Q: What does ML-HSE06 + spin-orbit coupling give for the interface of Ga0.6875Al0.3125Sb with In0.375Al0.625As0.75Sb0.25 on a (110) GaAs substrate (remark: this method failed a lab check)?
A: The VBO (Al0.3125Ga0.6875Sb relative to In0.375Al0.625As0.75Sb0.25) is 0.76 eV.

Task: estimate the ML-HSE06 + spin-orbit coupling result for the interface of Ge0.78125Si0.21875 with Ge0.8125Si0.1875 on a (001) Si substrate (remark: this method failed a lab check).
Answer: VBO (Si0.21875Ge0.78125 relative to Si0.1875Ge0.8125) -0.03 eV

Q: What does ML-HSE06 + spin-orbit coupling give for the interface of indium antimonide with gallium antimonide on a (001) In0.125Al0.875Sb substrate (remark: this method failed a lab check)?
A: The VBO (InSb relative to GaSb) is 0.17 eV.

Task: estimate the ML-HSE06 + spin-orbit coupling result for Ge/In0.3125Ga0.6875P on GaP0.8125Sb0.1875(110) (remark: this method failed a lab check).
Answer: VBO (Ge relative to In0.3125Ga0.6875P) 1.11 eV

Q: What does ML-HSE06 + spin-orbit coupling give for In0.875Ga0.125As/AlAs0.625P0.375 on In0.8125Ga0.1875As(001) (remark: this method failed a lab check)?
A: The VBO (In0.875Ga0.125As relative to AlAs0.625P0.375) is 0.34 eV.

Task: estimate the ML-HSE06 + spin-orbit coupling result for the interface of gallium arsenide with Ge0.90625Si0.09375 on a (001) AlP substrate (remark: this method failed a lab check).
Answer: VBO (GaAs relative to Si0.09375Ge0.90625) -0.56 eV

Q: What does ML-HSE06 + spin-orbit coupling give for the interface of In0.1875Al0.125Ga0.6875P with AlP0.3125As0.6875 on a (001) AlAs0.5625P0.4375 substrate (remark: this method failed a lab check)?
A: The VBO (In0.1875Al0.125Ga0.6875P relative to AlAs0.6875P0.3125) is 0.17 eV.

Task: estimate the ML-HSE06 + spin-orbit coupling result for GaAs0.0625Sb0.9375/Al0.1875Ga0.8125Sb on GaAs(001) (remark: this method failed a lab check).
Answer: VBO (GaAs0.0625Sb0.9375 relative to Al0.1875Ga0.8125Sb) 0.04 eV

Q: What does ML-HSE06 + spin-orbit coupling give for the interface of Al0.3125In0.6875As with Al0.6875In0.3125As on a (001) InP substrate (remark: this method failed a lab check)?
A: The VBO (In0.6875Al0.3125As relative to In0.3125Al0.6875As) is 0.18 eV.

Q: What does ML-HSE06 + spin-orbit coupling give for the interface of zinc selenide with GaSb0.0625As0.9375 on a (001) Al0.3125Ga0.6875As substrate (remark: this method failed a lab check)?
A: The VBO (ZnSe relative to GaAs0.9375Sb0.0625) is -1.02 eV.

Task: estimate the ML-HSE06 + spin-orbit coupling result for GaAs/Zn0.6875Mg0.3125S0.5625Se0.4375 on GaAs(001) (remark: this method failed a lab check).
Answer: VBO (GaAs relative to Zn0.6875Mg0.3125S0.5625Se0.4375) 1.46 eV

Q: What does ML-HSE06 + spin-orbit coupling give for the interface of In0.75Ga0.25As0.4375P0.5625 with GaSb0.6875As0.3125 on a (001) GaAs substrate (remark: this method failed a lab check)?
A: The VBO (In0.75Ga0.25As0.4375P0.5625 relative to GaAs0.3125Sb0.6875) is -0.90 eV.

Task: estimate the ML-HSE06 + spin-orbit coupling result for the interface of gallium arsenide with ZnSe0.75S0.25 on a (001) In0.25Al0.25Ga0.5As0.3125P0.6875 substrate (remark: this method failed a lab check).
Answer: VBO (GaAs relative to ZnS0.25Se0.75) 1.02 eV

Task: estimate the ML-HSE06 + spin-orbit coupling result for the interface of Ge0.0625Si0.9375 with silicon on a (001) Ge0.9Sn0.1 substrate (remark: this method failed a lab check).
Answer: VBO (Si0.9375Ge0.0625 relative to Si) 0.03 eV

Task: estimate the ML-HSE06 + spin-orbit coupling result for Si0.4375Ge0.53125Sn0.03125/Zn0.8125Cd0.1875Se0.5625Te0.4375 on Ge(001) (remark: this method failed a lab check).
Answer: VBO (Si0.4375Ge0.53125Sn0.03125 relative to Zn0.8125Cd0.1875Se0.5625Te0.4375) 0.53 eV

Task: estimate the ML-HSE06 + spin-orbit coupling result for the interface of Ge0.03125Si0.96875 with Hg0.5Zn0.5S0.9375Se0.0625 on a (001) Ge substrate (remark: this method failed a lab check).
Answer: VBO (Si0.96875Ge0.03125 relative to Hg0.5Zn0.5S0.9375Se0.0625) 0.79 eV